Machine-learning estimates for materials that may not exist (not calculations)

ML-r2SCAN gives amorphous Al₀.₇₄Bi₀.₁₆Zr₀.₀₅Sc₀.₀₅O₁.₅₂₅ (remark: a learned potential made the glass) a static dielectric constant of 12.4. ML-r2SCAN predicts that a V₃Tc/a-SiO₂ gate stack (remark: a learned potential made the glass) has an unrelaxed work of separation of 2.21 J m-2. ML-r²SCAN+rVV10 with HSE06 band edges gives a hexagonal ZnO (101̄0)/cubic Xe (111) heterostructure a valence band offset of ZnO with respect to Xe of 1.47 eV. ML-r2SCAN predicts that TaRu on c-BN(110) has a specific interface energy γi of 3.29 J m-2.